formula  space group  method  result
Mn5CuAl6  Cmmm  ML-r²SCAN  ħω_p 3.4 eV
Y4Co3Rh  Pmmm  ML-r²SCAN  ħω_p 3.3 eV
V5SiC2  Immm  ML-r²SCAN  ħω_p 3.5 eV
MgSc15Al2Pt10Se  Fmm2  ML-r²SCAN  ħω_p 2.3 eV
Ba2Co5P4  P2/m  ML-r²SCAN  ħω_p 2.4 eV
Zr2ZnN  Cmcm  ML-r2SCAN, from the Fermi surface  average Drude plasma frequency 3.2 eV
Sn7Pd28PtAu30  P-1  ML-r²SCAN  ħω_p 4.2 eV
CuNiSeS  R3m  ML-r²SCAN  ħω_p 3.4 eV
CaSc2Si2  P2_1/c  ML-r²SCAN  unscreened plasma frequency ω_p from the r²SCAN functional 1.3 eV
SrCu3Zn  Imma  ML-r²SCAN  ħω_p 4.6 eV
Ca6NiSn4Rh12  P-42m  ML-r²SCAN  ħω_p 2.8 eV
Sc2HfAu3  Cmmm  ML-r²SCAN  ħω_p 4.7 eV
CsAmSe2  R-3m  ML-r2SCAN+rVV10  ħω_p 1.4 eV
Ba2RhAuGa  P4/nmm  ML-r²SCAN  ħω_p 2.4 eV
TiPt3Cu  Pnna  ML-r²SCAN  ħω_p 3.7 eV
Cu4Au  I4/m  ML-r²SCAN  ħω_p 8.2 eV